At the ML-r2SCAN+rVV10 level, Cu3Au (111) on NaF (110) (rock salt structure) (remark: this method failed a lab check) shows an ideal work of separation of 0.6 J/m².
At the ML-r2SCAN+rVV10 level, Sn (100) on Ta3N5 (011) (pseudobrookite structure) (remark: this method failed a lab check) shows an ideal work of separation of 0.8 J/m².
According to ML-r2SCAN+rVV10, Al (111) on BaWO4 (101) (scheelite structure) (remark: this method failed a lab check) has an ideal work of separation of 0.5 J/m².
At the ML-r2SCAN+rVV10 level, V (110) on MoO2 (−101) (tugarinovite structure) (remark: this method failed a lab check) shows an ideal work of separation of 4.1 J/m².
At the ML-r2SCAN+rVV10 level, W (110) on SiC (11−20) (4H structure) (remark: this method failed a lab check) shows an ideal work of separation of 4.0 J/m².
At the ML-r2SCAN+rVV10 level, Cu (111) on LiTaO3 (10−10) (lithium niobate structure) (remark: this method failed a lab check) shows an ideal work of separation of 0.9 J/m².
At the ML-r2SCAN+rVV10 level, Cr(110) on LiNbO3(11−20) (lithium niobate structure) (remark: this method failed a lab check) shows an ideal work of separation of 2.1 J/m².
At the ML-r2SCAN+rVV10 level, Al(111) on TiSi(110) (FeB structure) (remark: this method failed a lab check) shows an ideal work of separation of 2.2 J/m².
At the ML-r2SCAN+rVV10 level, Rh (111) on Ta-ended Ta2AlC (0001) (211 MAX structure) (remark: this method failed a lab check) shows an ideal work of separation of 6.3 J/m².
According to ML-r2SCAN+rVV10, Ru(0001) on Ta2B(101) (CuAl2 structure) (remark: this method failed a lab check) has an ideal work of separation of 5.3 J/m².
According to ML-r2SCAN+rVV10, AgMg(110) on BaWO4(001) (scheelite structure) (remark: this method failed a lab check) has an ideal work of separation of 0.6 J/m².
According to ML-r2SCAN+rVV10, Pd (001) on KBr (110) (rock salt structure) (remark: this method failed a lab check) has an ideal work of separation of 0.7 J/m².
According to ML-r2SCAN+rVV10, W (110) on MoO2 (100) (tugarinovite structure) (remark: this method failed a lab check) has an ideal work of separation of 2.8 J/m².
At the ML-r2SCAN+rVV10 level, Tl(0001) on MoB(112) (α-MoB structure) (remark: this method failed a lab check) shows an ideal work of separation of 1.6 J/m².
At the ML-r2SCAN+rVV10 level, Al (001) on Ni2Si (210) (Co2Si structure) (remark: this method failed a lab check) shows an ideal work of separation of 3.1 J/m².
According to ML-r2SCAN+rVV10, Al(111) on ZrO2(−111) (baddeleyite structure) (remark: this method failed a lab check) has an ideal work of separation of 1.1 J/m².